Estimates, from a fitted model

# ML-estimated atomic volume [Å³]; ML-estimated total thermal conductivity [W/(m K)]; ML-estimated Young's modulus [GPa]
Ca3Ag2Ge3 (P42/nnm) = 22.4, 18, 90
YbH4C5O8 = 11.19, 2.8, 37.2
CaB4Au = 11.12, 32, 237
Li3TiNO3F6 = 10.94, 1.2, 52
Rb2DyBr5 = 36.7, 0.59, 17.6
Ni4Pd2N = 11.33, 22, 179
Sr3Ho2Ge6N6O9 = 14.67, 2.7, 126
NaZrK3GaF11 = 14.61, 1.2, 48.6